Learned estimates of DFT results (not simulated directly):

Crystal  Symmetry  Case  Theory  Remark  Result
AlGa2Zr  P4/mmm  -  ML-r2SCAN meta-GGA  -  free-carrier plasma frequency 7.20 eV
AlGaP2  P-4m2  Ge_Ga defect  ML-HSE06 hybrid DFT  further charges may be stable  charge-state transition level (+/0) referenced to the VBM 2.16 eV
MnTe3  P21/m  -  ML-vdW-DF-cx  -  E_form -0.05 eV/atom
amorphous 53.4Al2O3–19Y2O3–27.6HfO2 (mol%)  -  -  ML-r2SCAN with HSE06's shift  a learned potential made the glass; this method failed a lab check  predicted Tauc bandgap Eg 5.86 eV